Estimates, from a fitted model

For each compound: ML-estimated bulk modulus K [GPa]; ML-estimated volume per atom [Å³ per atom]; ML-estimated formation enthalpy [eV per atom]; ML-estimated Debye temperature [kelvin]; ML-estimated modulus of rigidity [GPa]
titanium rhodium phosphide TiRhP is 205 13.66 -1.19 493 103
Ag2Hg(CO3)2 is 61 12.74 -0.96 213 15.1
Co0.5Mn0.5HO2 is 104 8.35 -1.44 526 54
CaFe4P12 (Im-3) is 148 13.94 -0.53 682 114
LaCo2 intermetallic is 95 16.89 -0.10 212 26.5
CoMo is 248 12.99 -0.03 419 90
LiCu3Pt intermetallic is 131 12.51 -0.20 295 47.5
MnRhGa intermetallic is 136 14.18 -0.52 339 61
PbI1.6Cl0.4O4 is 36.1 17.72 -0.74 184 16.2
europium silver oxide EuAgO2 is 94 17.23 -2.19 248 29.3
TiIO is 34.8 21.5 -2.19 222 23.8
Cu(ClO3)2 is 18.8 14.18 -0.22 244 11.4
Cs4Cu2C5O12 is 23.8 17.86 -1.60 211 10.4
palladium arsenide PdAs3 is 102 19.40 -0.23 283 44.7
MnGe(OH)6 is 64 8.62 -1.41 473 29.1
tantalum sulfide Ta5S2 (I4/mmm, No. 139) is 175 17.19 -0.61 286 77
Zn13Ge is 76 15.28 -0.04 308 36.4
ZrBi2TeO8 is 116 13.65 -1.88 359 61
Cu3N0.9604Br0.0196O0.05 is 113 13.81 0.17 314 41.2
Nb2AsIr is 223 16.06 -0.61 319 86
Mn2.43Fe0.141Cu0.329Ca0.12Al1.98Si3O12 (Ia-3d, No. 230) is 171 9.82 -2.91 708 93
zirconium vanadium selenide ZrV2Se7 is 39.2 22.0 -0.90 199 17.5
CdCoBi is 76 20.2 0.09 199 30.7
chromium zirconium tantalum oxide CrZrTaO6 is 191 11.31 -3.11 553 110
Ir2Al is 279 14.12 -0.55 321 103
C2F3 is 6.0 12.96 -1.12 180 3.28
lutetium silicide LuSi6 is 98 18.52 -0.15 469 59
NdFeAsO0.42F0.58 is 90 17.26 -1.99 301 45.2
Zr6Pd5 intermetallic is 133 18.73 -0.66 226 35.1
platinum hydride PtH is 215 8.83 0.09 262 51
Fe4Sb (Pm-3m) is 114 13.75 0.00 272 40.9
Rb3SrHF4 is 29.7 21.1 -2.78 237 14.6